Formula & Symmetry & Case & Theory & Remark & Result \\
\hline
PtN2 & Pa-3 & interstitial H & ML-r2SCAN with HSE06 band edges & further charges may be stable & transition level ε(0/+1) measured from the VBM 1.40 eV \\
BaLa2CoH3N6 & P21 & - & ML-r2SCAN & - & average linear thermal expansion coefficient at 300 K 14.5 ppm/°C \\
NaNb₃O₆F₃ & P6̄m2 & - & ML-r2SCAN & - & ħω_p 2.28 eV \\
K₀.₅Na₀.₅Ta₀.₂₅Nb₀.₇₅O₃/CaSnO₃ heterostructure, coherently strained to (001)-oriented La₀.₅Y₀.₅Al₀.₅Lu₀.₅O₃ & - & - & an ML model of a dielectric-dependent hybrid+SOC & this method failed a lab check & ΔEv (K₀.₅Na₀.₅Ta₀.₂₅Nb₀.₇₅O₃ relative to CaSnO₃) 0.78 eV \\
Mg₃Al₂S₆ & R3 & - & ML-r2SCAN & - & incompressibility 41.5 GPa \\
Sr5V2Cu2O13 & Amm2 & - & ML-r2SCAN+U & - & incompressibility 98 GPa \\
MnRh6As4 & P-6m2 & - & ML-r2SCAN & - & predicted Eg 0.00 eV \\
Ga (010) bonded to MgTiO₃ (101̄4) & - & - & ML-r2SCAN+rVV10 with HSE06 band edges & - & Schottky barrier Φn 1.05 eV \\